Surrogate-model predictions

formula  functional  remark  work of separation [J/m²]
Im-3m W(100) on I4/mmm HfH2(101)  ML-estimated r2SCAN+rVV10  -  3.92
Pnnm CuSe$_{2}$ (101)/P6$_{3}$/mmc Pm (0001) interface  ML-estimated r2SCAN+rVV10  -  3.41
Li(110) on Nb2O5(111) (B-type pentoxide structure)  ML-estimated r2SCAN+rVV10  this method failed a lab check: a work of adhesion's change between two substrates  2.18
Pm$\bar{3}$m Cu$_{3}$Au (100)/Pnma TiSi (001) interface  ML-estimated r2SCAN+rVV10  -  3.26